Machine-learning estimates, not calculations

At the ML-HSE06 level, a complex of substitutional magnesium on the aluminum sublattice and sulfur substituting for oxygen in α-Al2O3 (remark: shallow levels aren't counted) shows a charge transition level (+1/0) below the conduction band minimum of 6.06 eV.